Calculated results with some random noise added

diamond cubic Si (space group Fd-3m), interstitial Mn atom with Ga occupying one Si site as its nearest neighbour / approximate HSE06 / charge-neutral pair binding energy: 1.37 eV
In0.5Ga0.5As, with In and Ga in alternate (001) planes (the real alloy is mostly random), hydrogen interstitial beside substitutional zinc on the gallium sublattice / approximate HSE06 / E_B (neutral): 0.69 eV
beta-Ga2O3 (space group C2/m), complex of the Ge_Ga substitutional defect and an extra O atom between lattice sites at nearest-neighbour separation / approximate HSE06 / pair binding energy for a Fermi level at mid-gap: -0.09 eV
HfO2 (space group Pca21), complex of Y substituting for Hf and one N atom in place of a host O atom at nearest-neighbour separation / approximate HSE06 / binding energy with pair and constituents neutral: 1.3 eV
4H-SiC, F on C's site next to interstitial F / approximate HSE06 / E_B (neutral): 5.29 eV
monoclinic ZrO2, nearest-neighbor pair of a scandium atom occupying a zirconium site and a calcium atom occupying a zirconium site / approximate HSE06 / binding energy (Fermi level at the conduction band's bottom): -0.36 eV
Hf0.5Zr0.5O2 in hafnia's polar orthorhombic form, with Hf and Zr in alternate (001) planes, nearest-neighbor pair of a missing O atom and an Y atom occupying a Hf site / approximate HSE06 (remark: the host may rearrange around Y_Hf(+1)) / binding energy (positive if they attract) (Fermi level at the host's own trapped hole's level): 0.48 eV
bulk 2H-MoS2, C on S's site next to a vacancy of Mo / approximate HSE06 (remark: C_S–v_Mo can rearrange into a lower defect) / charge-conserving binding energy for C_S(0) + v_Mo(0) → C_S–v_Mo(0): 2.38 eV